Estimates for ideal, clean interfaces

crystal & functional & remark & interfacial work of separation [J m-2] \\
\hline
P6/mmm HfB2(0001) on R-3c LaAlO3(10-11) & ML-r2SCAN+rVV10 & this method failed a lab check: work of separation & 1.9 \\
P3121 BeF2 (01-11)/F-43m BP (110) & ML-r2SCAN+rVV10 & - & 0.6 \\
Cmcm NiB (111)/Fm-3m YH2 (110) & ML-r2SCAN+rVV10 & - & 2.2 \\
Fm-3m Al (100)/Cmc21 K2Se3 (010) & ML-r2SCAN+rVV10 & this method failed a lab check: work of separation & 1.6 \\
Cmcm NbB(010) on P42/mnm RuO2(110) & ML-r2SCAN+rVV10 & - & 5 \\
RuAl(110) on LiF(001) (rock salt structure) & ML-r2SCAN+rVV10 & this method failed a lab check: a work of adhesion's change between two substrates & 0.4 \\
P21/c La2SiO5 (010)/Cmce Ba5Sb4 (201) & ML-r2SCAN+rVV10 & - & 1.1 \\
Pbcn Mo2C (010)/P21/m Ta2Se3 (10-1) & ML-r2SCAN+rVV10 & - & 1.8 \\